Neural-network predictions for materials that may not exist (not simulated directly).

Ti3Ge7O20(110) slab [Cmmm] by ML-DFT (r2SCAN) → r²SCAN ΔE_ads(F) 1.29 eV